{"compound": "tetragonal FeRh2Ni2", "space_group": "P4/mmm", "system": "(115) surface", "method": "ML-r²SCAN", "ΔE_H* (r2SCAN) [eV]": -0.66}
{"compound": "tetragonal Zr6AgAl", "space_group": "I4/mmm", "system": "(118) surface", "method": "an ML model of the study of adsorption in HSE06+D4 (starting from r²SCAN's structures)", "S adsorption energy (HSE06+D4) [eV]": -3.88}
{"compound": "orthorhombic Ce4Rh3Pt", "space_group": "Pmm2", "system": "(010) surface", "method": "ML-RPBE", "nitrogen adsorption energy calculated with the RPBE functional [eV]": -0.81}
{"compound": "orthorhombic Sr2Pd5Sn3", "space_group": "Ibam", "system": "(010) surface", "method": "ML-r²SCAN", "r²SCAN adsorption energy of CH3 [eV]": 0.62}
{"compound": "YPd4Si", "space_group": "Cmmm", "system": "(010) surface", "method": "ML-RPBE", "sulfur adsorption energy calculated with the RPBE functional [eV]": -1.83}
{"compound": "MgNi21Ga6N7", "space_group": "R-3", "system": "(01-12) surface", "method": "ML-RPBE", "hydrogen adsorption energy calculated with the RPBE functional [eV]": -0.41}
{"compound": "trigonal Ag5Cl", "space_group": "P-3m1", "system": "(0001) surface", "method": "ML-RPBE", "OH adsorption energy using the revised PBE functional of Hammer, Hansen and Nørskov [eV]": 0.98}
{"compound": "cubic ZrTi6N8", "space_group": "Fm-3m", "system": "(100) surface", "method": "ML-r²SCAN", "ΔE_S* (r2SCAN) [eV]": -1.11}